Estimated by a model fitted to DFT

m-HfO2, Be_Hf-O_i
functional: estimated DFT-HSE06
association energy for (Be_Hf-O_i)^- formed from Be_Hf^- + O_i^0 (energy cost of separating the pair): 1.49 eV